Approximate values from a learned model for materials that may not exist (not calculations):

Crystal & Space group & Functional & Mean interband ε″ (800–2500 nm) \\
\hline
TaW2Ti & F-43m & ML-DFT-r2SCAN & 29.9 \\
Sc₅ZrCo₄ & P4/mmm, tetragonal & ML-DFT-r2SCAN & 28.5 \\